Estimates from a network trained on simulations for known or invented materials (not simulated directly)

AlAsSb (Sb fraction 0.4375)/InAsP (P fraction 0.75) interface (substrate: InP(001)) / ML-HSE06+SOC (remark: this method failed a lab check) / E_v(AlAs0.5625Sb0.4375) - E_v(InAs0.25P0.75): 0.23 eV
HfMo2 on GaN(10-10) / ML-r²SCAN / interfacial energy: 0.48 J/m^2
Fd-3m ZnAl2S4(110) on R3m GeTe(11-20) / ML-r2SCAN+rVV10 with HSE06 band edges / E_v(ZnAl2S4) - E_v(GeTe): -2.23 eV
V2CuO6 [P-1, no. 2], (0 1 0) surface, from the bulk band edges / ML-r2SCAN+U / IP: 7.80 eV
glassy Ge–Sb–Se–S (14 at.% Ge, 8 at.% Sb, 49 at.% Se and 29 at.% S) / ML-r2SCAN+rVV10 (remark: a learned potential made the glass) / mass density ρ_m: 3.81 g/cm³
Rb19Cs5Te12 [P-62m, no. 189] / ML-r2SCAN+rVV10 / predicted energy gap: 1.84 eV
film of a-GaLuO3 on GaN / ML-r2SCAN with hybrid band edges (remark: a learned potential made the glass; this method failed a lab check) / electron injection barrier: 0.92 eV
RuK2Te3S12 [C2/m, no. 12] / ML-r²SCAN / hole mass: 2.01 m0